# Approximate values from a learned model

[ML-r²SCAN+rVV10] amorphous Al16.1Hf15.2La11O31.2N26.6 (remark: a learned potential made the glass): E_form = -2.59 eV per atom
[an ML model of the study of adsorption in HSE06 (starting from r²SCAN's structures)] hexagonal Hf2SiN (space group P6_3/mmc), (10-12) face: Ead of H using HSE06 = -1.27 eV
[ML-r²SCAN+rVV10 with HSE06 band edges] tetragonal HgCdTe2(001) [zincblende (100)] covered by cubic Cu3NbS4(100): VBM of Cu3NbS4 relative to HgCdTe2 = -0.77 eV
[ML-r2SCAN] amorphous Hf18.3Ta8.3Ba8O65.4 (remark: a learned potential made the glass): DC dielectric constant = 16.6